SiGe3 channel with an a-Al0.8La0.2O1.5 dielectric | ML-r2SCAN with hybrid band edges (remark: a learned potential made the glass; this method failed a lab check) | conduction-band offset ΔEc (barrier for electrons) 2.61 eV
CuZnGa4 (110) (I4/mcm, No. 140) | ML-r2SCAN | surface energy σ 0.73 J/m2
bilayer MnAs2Te4 | ML-r2SCAN+rVV10 (remark: this method failed a lab check) | energy per unit area required to separate the layers 0.332 J/m2
YGG (Y3Ga5O12), H_i | an ML model of the study of a defect (r2SCAN, against HSE06's band edges, with one trapped carrier's self-interaction removed) (remark: further charges may be stable) | ΔEf of the defect at midgap under optimal growth conditions for its formation 0.60 eV